# Machine-learning estimates for known or invented materials (not simulated directly)

ML-r2SCAN gives a neutral O-site vacancy in FeGeTeO6 in P42nm (O-rich) a formation energy E_f of 2.34 eV.
ML-r2SCAN predicts that a neutral N-site vacancy in ZnHf2N in R-3m (N-rich) has a formation energy E_f of 4.40 eV.
ML-r2SCAN+rVV10 gives a neutral Ag vacancy in SmAgAs in Pmn21 (Ag-rich) a formation energy E_f of 0.28 eV.
ML-r2SCAN predicts that a neutral O-site vacancy in Al6Fe4SrO16 in C2 (O-rich) has a formation energy E_f of 4.47 eV.
ML-r2SCAN+rVV10 predicts that a neutral Al-site vacancy in ordered In0.75Al0.25As in I-42m (Al-rich) has a formation energy E_f of 4.28 eV.
ML-r2SCAN+rVV10 predicts that a neutral O-site vacancy in W3SeO8 in P-1 (O-rich) has a formation energy E_f of 3.98 eV.
ML-r2SCAN gives a neutral As-site vacancy in AuAs in Fm-3m (As-rich) a formation energy E_f of 0.46 eV.
ML-r2SCAN+rVV10 gives a neutral Hg-site vacancy in Hg4V3 in C2/m (Hg-rich) a formation energy E_f of 0.93 eV.
ML-r2SCAN predicts that a neutral Zn-site vacancy in AlZnCuY in F-43m (Zn-rich) has a formation energy E_f of 0.38 eV.
ML-r2SCAN predicts that a neutral Bi-site vacancy in BiSn3V12 in Pmmm (Bi-rich) has a formation energy E_f of 3.14 eV.
ML-r2SCAN gives a neutral Ag-site vacancy in Ag4Ge3 in Pnma (Ag-rich) a formation energy E_f of 0.32 eV.
ML-r2SCAN predicts that a neutral W-site vacancy in WInZr2 in P63/mmc (W-rich) has a formation energy E_f of 2.29 eV.